Machine-learning estimates, not calculations

Crystal & Method & Remark & W$_{sep}$ [J/m^2] \\
\hline
Be (0001)/NiSi (011) & ML-estimated r2SCAN+rVV10 & - & 2.6 \\
TiSi$_2$ (001) (Cmcm)/hexagonal CdS (10-10) & ML-estimated r2SCAN+rVV10 & this method failed a lab check: work of separation & 0.98 \\
SrAs (10-10)/SrBiO$_3$ (010) & ML-estimated r2SCAN+rVV10 & - & 2.18 \\
cubic CdS (100)/BaCu$_2$O$_2$ (001) & ML-estimated r2SCAN+rVV10 & - & 1.47 \\
Fd-3m LiZn(100) on Fm-3m Co2MnSi(110) & ML-estimated r2SCAN+rVV10 & - & 2.35 \\
Im-3m Cs(110) on I4/mcm W5Si3(101) & ML-estimated r2SCAN+rVV10 & - & 0.98 \\
Ag(111) on Si-ended W5Si3(110) (W5Si3 structure) & ML-estimated r2SCAN+rVV10 & this method has passed no lab check, and failed one on pairs that react & 2.07 \\
Pd (100)/LaS (100) & ML-estimated r2SCAN+rVV10 & - & 3.05 \\
Imm2 Cu2GeTe3(101) on P63/mmc Ti2GaC(0001) & ML-estimated r2SCAN+rVV10 & - & 3.11 \\
ScGe (001)/V$_3$Sb (110) & ML-estimated r2SCAN+rVV10 & - & 3.59 \\
Li (110)/Sn-ended 211 MAX-structured Ti$_2$SnC (0001) & ML-estimated r2SCAN+rVV10 & this method has passed no lab check, and failed one on pairs that react & 2.28 \\
SiTe$_2$ (0001)/SnS$_2$ (0001) & ML-estimated r2SCAN+rVV10 & this method failed a lab check: work of separation & 0.3 \\